These calculated values have been blurred a little, so none is exact.

The table lists the approximate PBE0 transition level ε(0/-1) measured from the VBM for the complex formed by a Mg-on-Si substitution and a Sn-on-Si substitution in α-quartz silicon dioxide (remark: the host may rearrange around Mg_Si–Sn_Si(0)) as about 3.5 eV.
The predicted migration energy (Em) parallel to [0 0 1] for Zr interstitial migration in germanium oxide (GeO2) (P3_121, α-quartz, +2 charge state) (remark: At the highest saddle the closed shell isn't the lowest electronic state), using approximate r2SCAN meta-GGA, is 2.1 eV.
Our approximate r2SCAN meta-GGA estimate of the solute segregation energy ΔE_seg referenced to a bulk-like site in Ge for an interstitial fluorine impurity at the film-substrate interface of GaAs on Ge(001) (areal density 0.78 × 10¹⁴ cm⁻²) is -0.6 eV.
In the case of vacancy-assisted diffusion of substitutional Pd on Rh sites in metallic rhodium (Rh), the energy required to form a vacancy from approximate r2SCAN meta-GGA is about 1.46 eV.
Applied to B on N's site next to Mg on B's site in h-BN (P63/mmc) (remark: B_N–Mg_B(-3) has rearranged away from the named sites; B_N–Mg_B(-3) may not be converged), approximate HSE06 hybrid DFT gives the metastable transition level ε(-2/-3) measured from the VBM as about 4.9 eV.
The entry for N interstitial migration in molybdenum(IV) sulfide (MoS2) (P6_3/mmc, bulk 2H, -1 charge state) records the approximate HSE06 hybrid DFT barrier to migration along the (0 0 1) plane as 2.10 eV.
The approximate PBE0 result for the pairing energy ((Ca_Hf–S_O) (q = +6) formed from Ca_Hf (q = 0) + S_O (q = +6), positive if bound) of Ca on Hf's site next to S on O's site in monoclinic HfO2 (P21/c) (remark: the host may rearrange around Ca_Hf–S_O(+6); Ca_Hf–S_O(+6) may not be converged; the host may rearrange around Ca_Hf(0); the host may rearrange around S_O(+6); S_O(+6) may not be converged) is about 2.03 eV.
